A Mg-on-Cd antisite in ordered Mg₀.₅Cd₀.₅S [#115] was studied in ML-r²SCAN with HSE06 band edges (remark: further charges may be stable), where its (+/0) donor level above the valence band equals 0.01 eV.
Within ML-HSE06, P-site O in Zn₇P₁₀ [#43] (remark: further charges may be stable) is found to have a (+/0) donor level above the valence band of 1.64 eV.
Cu-site Zn in BaCuSeF [#129] was studied in ML-HSE06 (remark: further charges may be stable), where its (+/0) donor level above the valence band equals 2.01 eV.
Y-site Zr in YMgAlSe₄ [#74] was studied in ML-r²SCAN+rVV10 with HSE06 band edges (remark: further charges may be stable), where its (+/0) donor level above the valence band equals 1.35 eV.
A native Ni interstitial in NiRh₂O₄ [#33] was studied in ML-r²SCAN with HSE06 band edges (remark: further charges may be stable), where its (+/0) donor level above the valence band equals 1.82 eV.
Within ML-HSE06, In on W's site in In2WSe6 [P321] (remark: further charges may be stable) is found to have a (+/0) donor level above the valence band of 0.38 eV.
Interstitial O in Sr6HfO8 [Fm-3m] was studied in ML-HSE06 (remark: further charges may be stable), where its (+/0) donor level above the valence band equals 0.70 eV.
Within ML-HSE06, O-site Cl in YSc₃O₆ [#11] (remark: further charges may be stable) is found to have a (+/0) donor level above the valence band of 4.25 eV.
Within ML-HSE06, Al vacancy in LiCdAlTe3 [Cm] (remark: further charges may be stable) is found to have a (+/0) donor level above the valence band of 0.45 eV.
Within ML-DD-RSH-CAM, a native S interstitial in Hg₃TiS₅ [#140] (remark: further charges may be stable) is found to have a (+/0) donor level above the valence band of 0.77 eV.
O-site N in LiCl·H₂O [#63] was studied in ML-HSE06 (remark: further charges may be stable), where its (+/0) donor level above the valence band equals 2.29 eV.
A H interstitial defect in HfSn₃O₈ [#2] was studied in ML-r²SCAN with HSE06 band edges (remark: further charges may be stable), where its (+/0) donor level above the valence band equals 3.51 eV.
In on Sn's site in SnGeO4 [I41md] was studied in ML-r²SCAN with HSE06 band edges (remark: further charges may be stable), where its (+/0) donor level above the valence band equals 0.17 eV.
A Mg-on-Cd antisite in Mg₂CdTe₃ [#36] was studied in ML-DD-RSH-CAM (remark: further charges may be stable), where its (+/0) donor level above the valence band equals 0.01 eV.
Within ML-HSE06, Sn-site W in Sr₂SnO₄ [#14] (remark: further charges may be stable) is found to have a (+/0) donor level above the valence band of 3.79 eV.
Within ML-r²SCAN with HSE06 band edges, interstitial Se in Ca2LuGa4AgSe10 [P-1] (remark: further charges may be stable) is found to have a (+/0) donor level above the valence band of 0.42 eV.